Surrogate-model predictions for materials that may not exist (not first-principles results):

ML-r²SCAN run on Zr5GaSn3 (P63/mcm) finished: plasma energy ħω_p = 2.72 eV
ML-r²SCAN run on AuAgCa2Sb2 (P3m1) finished: plasma energy ħω_p = 0.80 eV
ML-r²SCAN run on MgNi2FeB (P4/mmm) finished: plasma energy ħω_p = 2.55 eV
ML-r²SCAN run on AlCu4Ba (Cmmm) finished: plasma energy ħω_p = 5.22 eV